Estimates for ideal, clean interfaces

estimated r2SCAN+rVV10 run on Pm-3m Ni3Si(110) on Pm-3m SrMg(110) finished: ideal work of separation (W_sep) = 2.99 J m⁻²
estimated r2SCAN+rVV10 run on pyrite-type PdAs2(111) on top of NaTl-type LiGa(111) finished: ideal work of separation (W_sep) = 2.01 J m⁻²
estimated r2SCAN+rVV10 run on I4/mmm MoSi2(110) on Fd-3m Si(110) (remark: this method failed a lab check: work of separation) finished: ideal work of separation (W_sep) = 2.58 J m⁻²
estimated r2SCAN+rVV10 run on rhombohedral MgTiO3(01-12) on top of rhombohedral NaHF2(11-20) finished: ideal work of separation (W_sep) = 0.96 J m⁻²
estimated r2SCAN+rVV10 run on SiO2(101) (I-42d) on top of orthorhombic Si2N2O(010) finished: ideal work of separation (W_sep) = 2.88 J m⁻²
estimated r2SCAN+rVV10 run on cubic MgAg(111) on top of cubic CdTe(111)A (remark: this method failed a lab check: work of separation) finished: ideal work of separation (W_sep) = 1.07 J m⁻²
estimated r2SCAN+rVV10 run on rhombohedral AgScO2(01-12) on top of orthorhombic Ca2SnO4(101) finished: ideal work of separation (W_sep) = 1.06 J m⁻²
estimated r2SCAN+rVV10 run on TiSi2(010) (Cmcm) on top of cubic SrMg(110) finished: ideal work of separation (W_sep) = 2.19 J m⁻²
estimated r2SCAN+rVV10 run on P-6m2 ZrTe(10-11) on C2/c Pd5B2(100) finished: ideal work of separation (W_sep) = 3.03 J m⁻²
estimated r2SCAN+rVV10 run on Sb(0001) bonded to molybdenum disilicide-structured MoSi2(001) (remark: this method has passed no lab check, and failed one on pairs that react) finished: separation work = 0.95 J m⁻²
estimated r2SCAN+rVV10 run on orthorhombic MoO3(100) on top of α-BaCu2S2(001) finished: ideal work of separation (W_sep) = 0.72 J m⁻²
estimated r2SCAN+rVV10 run on Fd-3m LuRh2(110) on Pm-3m TiRu(111) finished: ideal work of separation (W_sep) = 4.6 J m⁻²
estimated r2SCAN+rVV10 run on hexagonal NbN(10-12) on top of AlB2-type YSi2(11-20) finished: ideal work of separation (W_sep) = 2.67 J m⁻²
estimated r2SCAN+rVV10 run on R-3c TeO3(01-12) on Pnma YAlO3(100) finished: ideal work of separation (W_sep) = 2.78 J m⁻²
estimated r2SCAN+rVV10 run on orthorhombic BaSiN2(010) on top of C-type Pr2O3(110) finished: ideal work of separation (W_sep) = 0.84 J m⁻²
estimated r2SCAN+rVV10 run on P-4m2 InGaSb2(001) [zincblende (100)] on Pmn21 Cu3AsS4(110) finished: ideal work of separation (W_sep) = 0.63 J m⁻²
estimated r2SCAN+rVV10 run on CrB-type NiB(010) on top of rhombohedral Ba2BiSbO6(01-12) (remark: this method failed a lab check: work of separation) finished: ideal work of separation (W_sep) = 0.72 J m⁻²
estimated r2SCAN+rVV10 run on P-3m1 Ti2O(10-10) on Pm-3m YPd3(111) finished: ideal work of separation (W_sep) = 4.19 J m⁻²
estimated r2SCAN+rVV10 run on P42/mnm CrO2(100) on R-3m Sr3V2O8(01-12) (remark: this method failed a lab check: work of separation) finished: ideal work of separation (W_sep) = 0.99 J m⁻²
estimated r2SCAN+rVV10 run on CuZn(110) bonded to BaO-terminated cubic perovskite-structured BaTiO3(001) (remark: this method failed a lab check: a work of adhesion's change between two substrates) finished: separation work = 0.67 J m⁻²
estimated r2SCAN+rVV10 run on I4/mcm V5Si3(101) on P63/mmc Pt2Si3(0001) finished: ideal work of separation (W_sep) = 3.89 J m⁻²
estimated r2SCAN+rVV10 run on RuAl(110) bonded to delafossite-structured PtCoO2(11−20) (remark: this method has passed no lab check, and failed one on pairs that react) finished: separation work = 3.01 J m⁻²
estimated r2SCAN+rVV10 run on cuprite Cu2O(111) on top of orthorhombic BaCO3(100) finished: ideal work of separation (W_sep) = 0.88 J m⁻²
estimated r2SCAN+rVV10 run on cubic Pd3Sn(111) on top of cubic TaIr3(110) finished: ideal work of separation (W_sep) = 3.7 J m⁻²
estimated r2SCAN+rVV10 run on Pt(001) bonded to wurtzite-structured GaN(11−20) (remark: this method failed its lab check) finished: separation work = 2.56 J m⁻²
estimated r2SCAN+rVV10 run on orthorhombic Mo2C(101) on top of rhombohedral KYS2(0001) (remark: this method failed a lab check: work of separation) finished: ideal work of separation (W_sep) = 0.52 J m⁻²
estimated r2SCAN+rVV10 run on P4mm BaTiO3(100) on Cmce KO(110) finished: ideal work of separation (W_sep) = 1.36 J m⁻²
estimated r2SCAN+rVV10 run on hexagonal MoN(10-11) on top of tetragonal Pd4Se(110) finished: ideal work of separation (W_sep) = 3.09 J m⁻²
estimated r2SCAN+rVV10 run on cubic Cu3NbS4(110) on top of orthorhombic LaGaO3(100) finished: ideal work of separation (W_sep) = 1.19 J m⁻²
estimated r2SCAN+rVV10 run on Im-3m Cs(111) on P63mc CdS(0001)B (remark: this method failed a lab check: work of separation) finished: ideal work of separation (W_sep) = 1.2 J m⁻²
estimated r2SCAN+rVV10 run on hexagonal Ti2GaC(0001) on top of cubic BaF2(111) (remark: this method failed a lab check: work of separation) finished: ideal work of separation (W_sep) = 0.97 J m⁻²
estimated r2SCAN+rVV10 run on F-43m AlAs(110) on P63/mmc AgAlO2(10-10) finished: ideal work of separation (W_sep) = 1.07 J m⁻²